Machine-learning estimates, not calculations

m-HfO2, Be–C defect pair (Be_i–C_O) | ML-estimated hybrid DFT (HSE06) | binding energy of the complex (isolated defects minus complex) for Fermi level at the host's own trapped hole's level -2.15 eV
SiC (F-43m, no. 216), diffusion of Si-site Au via Si vacancies, 3C, singly negative | ML-DFT (r2SCAN) | migration barrier 4.52 eV
diamond cubic Si (Fd-3m), Al on Si's site next to interstitial Cl | ML-hybrid DFT (HSE06) | binding energy of the complex (isolated defects minus complex) for (Al_Si-Cl_i)^0 formed from Al_Si^- + Cl_i^+ 1 eV
beta-Ga2O3, Sr–K defect pair (Sr_Ga–K_Ga) | ML-predicted hybrid DFT (HSE06) (remark: shallow levels aren't counted) | (0/-) defect level below the bottom of the conduction band 3 eV